YP₅ [#11], C substituting for P by ML-r2SCAN with HSE06 band edges (remark: further charges may be stable) => transition level above valence band (0/-1) 0.24 eV
NbV₃O₄(PO₄)₄ [#79] by ML-r2SCAN+U => shear modulus 46.0 GPa
Sc4IrGe2Al [R-3m] by ML-DFT-r2SCAN => plasma frequency 3.02 eV
Ba₃Ca₂Sn₂Sb₆P₄ [#43] by ML-HSE06 with spin-orbit coupling => predicted band gap 0.63 eV